Estimated by a model fitted to DFT

At the surrogate HSE06 level, P on Ge's site next to interstitial N in rutile GeO2 (P42/mnm) shows a binding energy for p-type limit, EF = Ev (energy released on pairing) of -0.34 eV.
According to ML-predicted HSE06, the carbon–aluminum complex (C_i–Al_Ga) in zinc-blende AsGa (remark: shallow levels aren't counted) has an E(1+/0) - E_VBM of 0.21 eV.
At the ML-predicted HSE06 level, the carbon–vacancy complex (C_i–V_O) in quartz (O2Si) (P3_221, trigonal) (remark: shallow levels aren't counted) shows an E(2+/1+) - E_VBM of 2.38 eV.
At the ML-HSE06 level, the scandium–cadmium complex (Sc_Zn–Cd_Zn) in zinc-blende SZn (F-43m, cubic) shows a binding energy for EF = Ev + Eg/2 (energy released on pairing) of 0.12 eV.
At the ML-predicted HSE06 level, Ca on Hf's site next to Se on O's site in monoclinic HfO2 (P21/c) (remark: shallow levels aren't counted) shows an E_CBM - E(2+/0) of 3.88 eV.
According to ML-predicted HSE06, Na on W's site next to Nb on W's site in 2H-WSe2 (P63/mmc) (remark: shallow levels aren't counted) has an E(2-/3-) - E_VBM of 1.22 eV.
According to ML-HSE06, the iron–carbon complex (Fe_i–C_i) in diamond cubic Si has a binding energy for C_i⁰ + Fe_i⁰ ⇌ (C_i–Fe_i)⁰ (energy released on pairing) of 1.5 eV.
At the estimated HSE06 level, Si on O's site next to a vacancy of O in rutile SnO2 (P42/mnm) (remark: shallow levels aren't counted) shows an E_CBM - E(8+/6+) of 2.42 eV.
At the ML-predicted HSE06 level, the oxygen–lithium complex (O_i–Li_Al) in wurtzite AlN (remark: shallow levels aren't counted) shows an E(1-/2-) - E_VBM of 2.23 eV.
At the ML-predicted HSE06 level, interstitial H next to interstitial N in zinc-blende SiGe (F-43m) (an ordered alloy) shows a binding energy for EF = Ev + Eg/2 (energy released on pairing) of 1.86 eV.
At the surrogate HSE06 level, the fluorine–oxygen complex (F_i–O_In) in bixbyite In2O3 (Ia-3, cubic) shows a binding energy for O_In²⁺ + F_i⁰ ⇌ (O_In–F_i)²⁺ (energy released on pairing) of 1.08 eV.
At the ML-estimated HSE06 level, the lithium–oxygen complex (Li_i–O_Se) in zinc-blende SeZn shows a binding energy for neutral defects (energy released on pairing) of 0.16 eV.